crystal  symmetry  method  frequency of the uppermost LO branch as q → 0 [1/cm]
Si₂CO₂  P1  ML-DFT-r2SCAN  1195
Gd2O2Se  P-3m1  ML-DFT-r2SCAN  521
Cs₄MgCdI₄Cl₄  I4/mmm  ML-r2SCAN+rVV10  296
SrCo₂Br₈  I422  ML-DFT-r2SCAN  288
Ge₅SnTe₆  P1̄  ML-r2SCAN+rVV10  175
K₅SnSO₄F₂  P1  ML-r2SCAN+rVV10  959
MgCdSn₂P₄  I4̄  ML-r2SCAN+rVV10  379
Ra₂LaScB₂IrO₁₁  R3̄m  ML-r2SCAN+rVV10  1191